Estimates for ideal, clean interfaces

At the ML-estimated r2SCAN+rVV10 level, ZrW₂(110) (Fd-3m) grown on ruthenium diarsenide (010) (Pnnm) (remark: this method failed a lab check: work of separation) shows a work of separation of 3.87 J/m². According to ML-estimated r2SCAN+rVV10, Ba₂ZnSb₂(110) (Ibam) grown on indium monoselenide (0001) (P6₃/mmc) has a work of separation of 0.34 J/m². At the ML-estimated r2SCAN+rVV10 level, copper(001)/scheelite-structured barium tungstate (001) (remark: this method failed a lab check: a work of adhesion's change between two substrates) shows a work of separation of 0.72 J/m². According to ML-estimated r2SCAN+rVV10, Ca₃SiO(110) (Pnma) grown on tungsten disulfide (0001) (P6₃/mmc) has a work of separation of 0.68 J/m². According to ML-estimated r2SCAN+rVV10, nickel(II) sulfide (11-20) (R3m) grown on Ti₃B₄(001) (Immm) has a work of separation of 3 J/m². According to ML-estimated r2SCAN+rVV10, Pm-3m PdCu3(100) on P63/m Nb3Te4(10-10) has a work of separation of 1.79 J/m². At the ML-estimated r2SCAN+rVV10 level, zirconium(0001)/tugarinovite-structured molybdenum dioxide (100) (remark: this method has passed no lab check, and failed one on pairs that react) shows a work of separation of 3.74 J/m². At the ML-estimated r2SCAN+rVV10 level, P6/mmm HfB2(11-20) on P6/mmm NbB2(11-20) shows a work of separation of 6.97 J/m². At the ML-estimated r2SCAN+rVV10 level, potassium telluride (110) (Fm-3m) grown on AlGaAs₂(100) (P-4m2) [zincblende (110)] shows a work of separation of 0.61 J/m². According to ML-estimated r2SCAN+rVV10, Pm-3m VIr3(110) on P63/mmc YCuO2(10-10) (remark: this method failed a lab check: work of separation) has a work of separation of 2.17 J/m². At the ML-estimated r2SCAN+rVV10 level, Pnnm Pd2B(110) on Cmcm BaZnOS(110) (remark: this method failed a lab check: work of separation) shows a work of separation of 1.58 J/m². According to ML-estimated r2SCAN+rVV10, tantalum phosphide (103) (I4₁md) grown on strontium zinc oxide (100) (Pnma) (remark: this method failed a lab check: work of separation) has a work of separation of 1.11 J/m².